Estimates for ideal, clean interfaces

We ran ML-estimated r²SCAN+rVV10 on orthorhombic NiGe(001) on orthorhombic Fe3Al2Si4(010) and found that its separation work is 2.93 J/m2.
We ran ML-estimated r²SCAN+rVV10 on Ni(111)/NbSi2(11−21) (remark: this method has passed no lab check, and failed one on pairs that react) and found that its ideal work of separation (W_sep) is 4.41 J/m2.
We ran ML-estimated r²SCAN+rVV10 on tetragonal Ta2Ni(101) on SnSe(100) [Pnma] (remark: this method failed a lab check: work of separation) and found that its separation work is 2.59 J/m2.
When P-3m1 PtTe2(0001) on P-3m1 MgBr2(0001) is calculated with ML-estimated r²SCAN+rVV10 (remark: this method failed a lab check: work of separation), the separation work is 0.2 J/m2.
When tetragonal CrO2(101) on hexagonal ZnO(10-10) is calculated with ML-estimated r²SCAN+rVV10 (remark: this method failed a lab check: work of separation), the separation work is 1.32 J/m2.
We ran ML-estimated r²SCAN+rVV10 on orthorhombic DyCl3(021) on tetragonal ScVO4(110) and found that its separation work is 0.41 J/m2.
When tetragonal Sr2TiO4(001) on tetragonal CaZnF4(001) is calculated with ML-estimated r²SCAN+rVV10, the separation work is 0.98 J/m2.
When F-43m NiMnSb(111) on Fm-3m HoTe(100) is calculated with ML-estimated r²SCAN+rVV10, the separation work is 1.65 J/m2.
We ran ML-estimated r²SCAN+rVV10 on Pm-3m HfIr3(100) on Pnma TiB(001) and found that its separation work is 5.79 J/m2.
We ran ML-estimated r²SCAN+rVV10 on hexagonal Nb3S4(10-10) on orthorhombic Ti2Se(110) and found that its separation work is 2.77 J/m2.
We ran ML-estimated r²SCAN+rVV10 on Pm-3m Pd3Sn(111) on Im-3m Cr(111) and found that its separation work is 3.36 J/m2.
When cubic LiTl(110) on cubic VIr3(110) is calculated with ML-estimated r²SCAN+rVV10, the separation work is 3.17 J/m2.
When cubic LuPd(100) on cubic Mg2Sn(111) is calculated with ML-estimated r²SCAN+rVV10 (remark: this method failed a lab check: work of separation), the separation work is 1.73 J/m2.
We ran ML-estimated r²SCAN+rVV10 on Im-3m W(111) on P63mc MoN(10-11) and found that its separation work is 4.14 J/m2.
We ran ML-estimated r²SCAN+rVV10 on tetragonal NbP(001) on cubic SrO(100) (remark: this method failed a lab check: work of separation) and found that its separation work is 1.13 J/m2.
When cubic TaC(100) on monoclinic NbAs2(001) is calculated with ML-estimated r²SCAN+rVV10, the separation work is 2.79 J/m2.
When R-3c Ti2O3(0001) on Pnma PdSi(101) is calculated with ML-estimated r²SCAN+rVV10, the separation work is 1.96 J/m2.
When cubic CoSi2(110) on cubic YbHg(100) is calculated with ML-estimated r²SCAN+rVV10, the separation work is 2.94 J/m2.
When hexagonal NiAs(10-10) on tetragonal CuAlS2(110) is calculated with ML-estimated r²SCAN+rVV10 (remark: this method failed a lab check: work of separation), the separation work is 1.1 J/m2.
When monoclinic Ba2ZnO3(001) on cubic RbAu(100) is calculated with ML-estimated r²SCAN+rVV10, the separation work is 0.71 J/m2.
We ran ML-estimated r²SCAN+rVV10 on hexagonal Tc(0001) on hexagonal PtSb(10-10) and found that its separation work is 2.37 J/m2.
When TaN(10-10) [P-6m2] on trigonal Ba3MgNb2O9(01-11) is calculated with ML-estimated r²SCAN+rVV10 (remark: this method failed a lab check: work of separation), the separation work is 1.8 J/m2.
We ran ML-estimated r²SCAN+rVV10 on orthorhombic Y3TaO7(100) on cubic AlP(110) and found that its separation work is 1.32 J/m2.
When monoclinic CoGe(100) on orthorhombic ScAlO3(100) is calculated with ML-estimated r²SCAN+rVV10 (remark: this method failed a lab check: work of separation), the separation work is 1.44 J/m2.
When cubic YIr2(111) on cubic Pt(111) is calculated with ML-estimated r²SCAN+rVV10, the separation work is 4.56 J/m2.
When monoclinic Ga4GeO8(001) on tetragonal CuBSe2(110) is calculated with ML-estimated r²SCAN+rVV10, the separation work is 0.92 J/m2.
We ran ML-estimated r²SCAN+rVV10 on cubic InAs(100) on tetragonal NdSF(001) and found that its separation work is 0.42 J/m2.
We ran ML-estimated r²SCAN+rVV10 on cubic SrMg(100) on orthorhombic BaMgF4(010) (remark: this method failed a lab check: work of separation) and found that its separation work is 0.62 J/m2.
When Fm-3m AcH2(111) on I4/mmm MoSi2(101) is calculated with ML-estimated r²SCAN+rVV10, the separation work is 1.85 J/m2.
We ran ML-estimated r²SCAN+rVV10 on Pnma Cr3C2(101) on I-42d CuAlSe2(101) (remark: this method failed a lab check: work of separation) and found that its separation work is 1.89 J/m2.
When P63/mmc Ti2GaN(0001) on Fm-3m HoS(100) is calculated with ML-estimated r²SCAN+rVV10, the separation work is 2.29 J/m2.
We ran ML-estimated r²SCAN+rVV10 on tetragonal TiAl3(101) on tetragonal CuAl2(110) and found that its separation work is 2.79 J/m2.